These notes report only estimates from a machine-learned model of what the named methods would give, not calculations or measurements. Some random noise has been added.

For the work of separation (relaxed separated slabs minus the joined interface, per unit area, with the impurity on its preferred side) for the K(110)/Ta-ended tungsten carbide-type TaN(0001) stack with a sheet density of 5.0e14 S atoms per cm² between the layers (remark: not checked against measurements), the ML-predicted r2SCAN value is 1.1 J/m².
System: the F interstitial attached to a dopant-vacancy complex of composition C3V in silicon; functional: ML-predicted HSE06; trap binding energy (last interstitial only, all species neutral, positive if trapped): 3.4 eV.
The defect-pair binding energy that ML-predicted HSE06 assigns to a single B atom replacing W as a nearest neighbour of a single Al adatom in monolayer WSe2 (remark: all defects neutral) is 3.3 eV.
In this work, the segregation energy per dopant atom for the Mn_i defect at the interface between RhO2 and Si(110) (remark: an idealized interface) at the ML-predicted r2SCAN level is about -0.8 eV.
The ML-predicted r2SCAN+rVV10 prediction for the impurity-modified work of separation of an overlayer of Ag(111) on Si2N2O(010) (sinoite structure) with 9.3e14 atoms/cm² of N at the buried interface (remark: this method failed its lab check) is 0.7 J/m2.
We consider Ag(111) on Ta-ended ε-TaN-type TaN(0001) with 7.5 C atoms per square nanometre where the two meet (remark: not checked against measurements), for which the ML-predicted r2SCAN relaxed work of separation is 1.8 J/m2.
The binding energy (drop in energy from two distant neutral defects to one neutral pair) that ML-predicted HSE06 assigns to Te on the C sublattice and Co substituting for Si in adjacent positions in the 4H-SiC lattice is 3.8 eV.
System: the interface between Re(0001) and Mo2N(001) (anti-anatase structure) containing S at 3.3 atoms per nm² (remark: this method has passed no lab check, and failed one on pairs that react); functional: ML-predicted r2SCAN+rVV10; interfacial work of separation: 2.30 J/m2.
At the ML-predicted r2SCAN level, the relaxed interfacial work of separation for the Bi(0001)/Ta-ended TaB2(0001) (aluminium diboride structure) junction incorporating 6.5 atoms of Cl per square nanometre (remark: not checked against measurements) is 0.1 J/m2.
Going by ML-predicted HSE06, the neutral-interstitial binding energy for the defect in Ge (Fd-3m) made by adding an extra Ni atom between lattice sites to a single Sn4V defect should be about 1.6 eV.
In this work, the bulk-to-interface segregation energy for a single Ni interstitial at the Si(001) face beneath a layer of amorphous Ho2Si2O7 (remark: an idealized interface; a learned potential made the glass) at the ML-predicted r2SCAN level is -0.5 eV.
Next is N on a host lattice site at the interface between Ni3Ge and Si(111) (remark: an idealized interface), where ML-predicted r2SCAN puts the bulk-to-interface segregation energy at -1.81 eV.
The ML-predicted r2SCAN value of the interfacial work of separation (both surfaces relaxed, impurity retained by the one that binds it more strongly) for Al(001) on Mg-ended KMgF3(001) (cubic perovskite structure) with O at 1/2 monolayer coverage between them (remark: not checked against measurements) is 0.4 J/m2.
